Formula & Symmetry & Method & Electron band mass [m0] \\
\hline
Na$_4$Be$_3$(PO$_4$)$_3$I & P$\bar{4}$3n & ML-r²SCAN & 0.50 \\
Gd$_3$FeAs$_6$O$_{21}$ & Pmc2$_1$ & ML-r²SCAN & 32 \\
MgGaF$_5$ & C2/c & ML-r²SCAN+rVV10 & 0.57 \\
ordered AgMo$_{2.5}$W$_{0.5}$O$_6$ & P$\bar{6}$c2 & ML-r²SCAN+U & 4.3 \\